Estimated by a model fitted to DFT

| compound | functional | remark | work of separation W_sep [J m⁻²] |
|---|---|---|---|
| cubic Laves phase HfMo2(100)/cubic HoTl(100) stack | surrogate r2SCAN+rVV10 | - | 4 |
| body-centered cubic Nb(111)/rhombohedral RbYS2(0001) stack | surrogate r2SCAN+rVV10 | this method failed a lab check: work of separation | 0.27 |
| Fm-3m PtSn2(110) on Im-3m Nb(110) | surrogate r2SCAN+rVV10 | - | 3.33 |
| NaCl-type PaAs(100)/antiferroelectric PbZrO3(001) stack | surrogate r2SCAN+rVV10 | this method failed a lab check: work of separation | 1.94 |
| Fm-3m Mg2Si(110) on C2/m BaBiO3(111) | surrogate r2SCAN+rVV10 | - | 3.09 |
| P63/mmc Mo2GaC(10-10) on F-43m CdTe(110) | surrogate r2SCAN+rVV10 | this method failed a lab check: work of separation | 0.72 |
| tetragonal HfH2(101)/orthorhombic Hf3AlN(021) stack | surrogate r2SCAN+rVV10 | - | 3.18 |
| CaF2-type NiSi2(111)/orthorhombic CrB(111) stack | surrogate r2SCAN+rVV10 | - | 2.94 |
| Fm-3m NiSi2(110) on R-3m B6As(01-12) | surrogate r2SCAN+rVV10 | this method failed a lab check: work of separation | 2.37 |
| Cmmm Ta5B6(010) on Fm-3m Ir(100) | surrogate r2SCAN+rVV10 | - | 6.44 |
| orthorhombic IrSi(011)/orthorhombic IrGe(001) stack | surrogate r2SCAN+rVV10 | - | 3.68 |
| Pm-3m Ca3PN(110) on Fm-3m PbTe(110) | surrogate r2SCAN+rVV10 | - | 0.93 |
| I-42d CaGeN2(110) on Cmcm BaPdS2(010) | surrogate r2SCAN+rVV10 | - | 0.61 |
| cubic LuNiSb(110)/cubic Cu3VS4(110) stack | surrogate r2SCAN+rVV10 | - | 1.6 |
| α-Ta(110)/hexagonal VP(10-10) stack | surrogate r2SCAN+rVV10 | - | 4.29 |
| Sr(111) on TaN(10−10) (tungsten carbide structure) | surrogate r2SCAN+rVV10 | this method has passed no lab check, and failed one on pairs that react | 2.02 |
| rhombohedral Ga3PO7(11-20)/MoSi2-type OsAl2(001) stack | surrogate r2SCAN+rVV10 | - | 2.72 |
| spinel MgSc2S4(110)/β-Mg2Si(110) stack | surrogate r2SCAN+rVV10 | - | 0.84 |
| hexagonal Ta2AlC(0001)/tetragonal Pd4Se(001) stack | surrogate r2SCAN+rVV10 | - | 5.27 |
| R-3m RbHoO2(10-14) on I41/amd TiO2(101) | surrogate r2SCAN+rVV10 | - | 1 |
| C49 ZrSi2(021)/orthorhombic TiSi(110) stack | surrogate r2SCAN+rVV10 | - | 2.26 |
| P4/ncc Sr3SiO5(110) on Fm-3m Rb2Se(111) | surrogate r2SCAN+rVV10 | - | 0.79 |
| α-Al(110)/rhombohedral Bi4Se3(0001) stack | surrogate r2SCAN+rVV10 | - | 0.62 |
| Os(0001)/Ru-terminated RuSi(111) interface | surrogate r2SCAN+rVV10 | this method has passed no lab check, and failed one on pairs that react | 4.3 |
| CaCu5-type YCo5(0001)/cubic ScPd3(111) stack | surrogate r2SCAN+rVV10 | - | 3.81 |
| hexagonal close-packed Os(10-10)/orthorhombic ScGe(111) stack | surrogate r2SCAN+rVV10 | - | 3.74 |
| cubic FeSi(110)/hexagonal BN(0001) stack | surrogate r2SCAN+rVV10 | - | 0.37 |
| hexagonal CuAlO2(11-20)/monoclinic Mg3P2O8(011) stack | surrogate r2SCAN+rVV10 | - | 1.22 |
| P63/mmc CuScO2(10-10) on Pnma CaSc2O4(100) | surrogate r2SCAN+rVV10 | - | 1.87 |
| Nb(110) on TaN-ended TaN(10−11) (tungsten carbide structure) | surrogate r2SCAN+rVV10 | this method has passed no lab check, and failed one on pairs that react | 4.58 |
| Fm-3m Cu(110) on R-3m B6As(10-11) | surrogate r2SCAN+rVV10 | this method failed a lab check: work of separation | 2.49 |
| rhombohedral SrUO4(01-12)/cubic K2PdCl6(111) stack | surrogate r2SCAN+rVV10 | - | 0.46 |